Neural-network predictions for possibly hypothetical materials (not simulated directly)

* monoclinic Ti2TcO6 (P21/c), (10-2) surface: ML-RPBE E_ad of S using RPBE 0.5 eV
* orthorhombic Ca5Zr2Fe3Co3As8 (Cmmm), (112) surface: ML-RPBE RPBE adsorption energy of OH -1.3 eV